# Estimates from a network trained on simulations for possibly hypothetical materials (not simulated directly)

cuprite Cu<sub>2</sub>O(110)/AgYO<sub>2</sub>(01-12) (R-3m) | ML-r2SCAN+rVV10 with HSE06 band edges | barrier height for holes going from Cu<sub>2</sub>O to AgYO<sub>2</sub>: 1.37 eV
interface of β-(Al<sub>x</sub>Ga<sub>1−x</sub>)<sub>2</sub>O<sub>3</sub> (x = 0.375) with β-(Al<sub>x</sub>Ga<sub>1−x</sub>)<sub>2</sub>O<sub>3</sub> (x = 0.625), strained to β-Al<sub>0.25</sub>In<sub>0.25</sub>Ga<sub>1.5</sub>O<sub>3</sub> (−201) | an ML model of a dielectric-dependent hybrid + SOC (remark: this method failed a lab check) | barrier height for electrons going from β-Al<sub>0.75</sub>Ga<sub>1.25</sub>O<sub>3</sub> to β-Al<sub>1.25</sub>Ga<sub>0.75</sub>O<sub>3</sub>: 0.44 eV